None of the values below was calculated or measured; each is a machine-learned estimate of what the named method would yield. Some random noise has been added.

Our surrogate r²SCAN estimate of the relaxed work of separation for the Ni(001)-on-Y₂SiO₅(1̄11) (X2 oxyorthosilicate type) interface carrying an amount of boron equivalent to 0.31 ML (remark: not checked against measurements) is 1.3 J/m2.
[surrogate HSE06] The pair binding energy for neutral pair from neutral constituents (energy cost of separating the pair) for a nearest-neighbor Y_Al–Pd_i pair in alpha-Al2O3 (R-3c) is 1.2 eV.
Within the surrogate HSE06 approximation, the E_bind (neutral pair from neutral constituents, positive if bound) for bismuth substituting for silicon complexed with palladium substituting for germanium in zincblende Si0.5Ge0.5 (No. 216, an ordered alloy) takes the value about 1.57 eV.
The interface segregation energy (lowest-energy interface site minus semiconductor bulk site) that surrogate r²SCAN assigns to interstitial tungsten at the interface of SiGe(110) with an overlayer of Y₃Si₅ (remark: an idealized interface) is -2.0 eV.
We report the surrogate r²SCAN film-substrate work of separation (including relaxation, with the impurity remaining on the surface where it is more stable) for In(101) in contact with TaN-terminated Ta₂N(112̄1) (ε-Fe2N type) across an interface containing an amount of manganese equivalent to 1.09 ML (remark: not checked against measurements) as 2.9 J/m2.
The surrogate r²SCAN prediction for the work of separation (relaxed separated slabs minus the joined interface, per unit area, with the impurity on its preferred side) of the Ir(111)/Ti-terminated Ti₅Si₃(101̄1) (Mn5Si3 type) boundary decorated with oxygen at a coverage of 0.89 ML (remark: not checked against measurements) is 1.1 J/m2.
For Cr on the Si site neighboring Y on the N site in Si2N2O (disilicon dinitride oxide) (Cmc2_1, no. 36), the surrogate HSE06 binding energy for neutral pair from neutral constituents (energy released on pairing) is about 0.6 eV.
We report the surrogate r²SCAN relaxed work of adhesion for Ir(001) in contact with Al₂O₃(100) (β-gallia structure) across an interface containing hydrogen at a coverage of 0.89 ML (remark: not checked against measurements) as 0.0 J/m2.
With exchange and correlation described by surrogate r²SCAN, the dopant segregation energy (best interface site relative to the semiconductor interior, negative if the interface is preferred) for interstitial gold at the plane of contact between Au₃Zn and Si(111) (remark: an idealized interface) is -2.7 eV.
The surrogate r²SCAN functional places the segregation energy (dopant energy at the best interface site minus that inside the semiconductor) for one nickel atom in an interstitial position at the buried interface of CrGe-covered Si(111) (remark: an idealized interface) at -1.1 eV.
The surrogate r²SCAN number for the interfacial segregation energy (energy at the preferred interface site, taking the semiconductor interior as zero) of substitutional aluminum sitting between the HfOs (relaxed from COD 1523505) film and the Si(110) surface (remark: an idealized interface) is -1.5 eV.
Using surrogate HSE06, we find that the neutral-pair binding energy (positive when the pair is more stable than its separate neutral parts) for silver substituting for W as a nearest neighbour of a single bismuth atom replacing W in 1L WS₂ is 1.2 eV.
Method: surrogate HSE06; property: E_bind (energy released on pairing) for neutral defects; structure: the Mn-W pair (Mn_{i}–W_{i}) in rutile (titanium(IV) oxide); value: -0.29 eV.
The short answer is that the surrogate r²SCAN interfacial segregation energy (energy at the preferred interface site, taking the semiconductor interior as zero) for the NiGe (MnP type)/Ge(100) heterointerface hosting an extra niobium atom between lattice sites (remark: an idealized interface) is -3.3 eV.
The best-site segregation energy for an extra gold atom between lattice sites at the junction of ZrCu₅ and Si(111) (remark: an idealized interface), according to surrogate r²SCAN, is about -2.56 eV.
For reference, the surrogate r2SCAN+rVV10 separation energy per unit area (after relaxation, impurity kept on the side that minimizes the energy) for the Ag(001)/SrO(001) (rock salt type) interface after the addition of chlorine at an areal density of 7.6 nm^-2 (remark: this method failed a lab check: a work of adhesion's change between two substrates) is about 1.2 J/m2.
The binding energy (positive if they attract) (between neutral defects) that surrogate HSE06 assigns to the Cu_i–Na_Si center in elemental silicon is about 2.4 eV.
The table lists the surrogate r²SCAN dopant segregation energy (best interface site relative to the semiconductor interior, negative if the interface is preferred) for molybdenum at an interstitial site placed at the Ti₂Cu₃-on-Si(100) interface (remark: an idealized interface) as about -2.6 eV.
